| formula | symmetry | theory | result |
|---|---|---|---|
| orthorhombic SrCd$_{2}$Se$_{3}$(010) | Imm2, orthorhombic | ML-RPBE | adsorption energy of H by RPBE 1.37 eV |
| rhombohedral Si$_{6}$GeC$_{2}$O$_{18}$(01$\bar{1}$2) | R$\bar{3}$, rhombohedral | an ML model of the study of adsorption in HSE06 (starting from r2SCAN's structures) | adsorption energy of H2O by HSE06 -1.34 eV |